Estimates, from a fitted model

Columns: ML-estimated band gap [electron volts]; ML-estimated bulk modulus [GPa]
Ca2Ce0.4V0.6IrO6 | 0.9 140
Hg2AgAlS4 | 1.7 58
LiI0.5H0.5 | 4.9 18
Tl2Hg0.06Cd0.94SnTe4 | 0.63 21
K0.2Na1.8Te4O9 | 3.6 33
AsCu3Se4Br | 1.2 45
As2S0.6Te2.4 | 0.9 34
Lu0.6Hg0.4Nb4S8 | 0.27 90
CsPbI1.27Br1.73 | 2.2 14
Zn1.57Cd1.43P2 | 1.0 68
SiAsTe3 (space group R-3) | 0.75 32
Cs2Hg3Br8 | 3.1 13
Na1.84K0.16IrO3 (space group C2/m) | 0.34 90
Bi2Ge2SeTe4 | 0.39 41
VAg3W3O13 | 2.6 80
Ru0.8Ir0.2Se2 (space group Pa-3) | 0.75 150
Sr9Au2O12 (space group Pnma) | 2.5 100
Cs2KIn0.9Au0.1Cl6 | 3.1 18
Cs0.5K0.5CoO2 | 1.3 58
Cs0.96Rb0.04SbSe2 | 1.7 16
Mn2In1.98Ga0.02O7 (space group Fd-3m) | 2.0 240
SmIn2SI7 | 2.3 16
B0.9O0.1 | 3.1 220
BaCu2S4Si | 3.2 70
CuHgP3S6 (space group P21/c) | 1.9 22
Ba0.85Fe0.15F2 | 4.5 57
AlAs0.75Sb0.25 | 1.7 70
Hg2As3F | 1.1 43
Na2Hg(GeTe3)2 | 1.0 20
Cs2Sn0.91In0.14I5.86 | 1.2 10
CaNbNS2 | 1.4 80
I0.92Br0.08 | 1.2 8